{"compound": "LuSc4FeO9", "space_group": "#194", "method": "ML-r²SCAN", "bandgap pressure coefficient αP [meV/GPa]": -3}
{"compound": "WMo2O7", "space_group": "#173", "method": "ML-r²SCAN", "bandgap pressure coefficient αP [meV/GPa]": -6}
{"compound": "Sr2YInS5", "space_group": "#36", "method": "ML-r²SCAN", "bandgap pressure coefficient αP [meV/GPa]": -5}
{"compound": "Rb10IrSe6S", "space_group": "#155", "method": "ML-r²SCAN", "bandgap pressure coefficient αP [meV/GPa]": -11}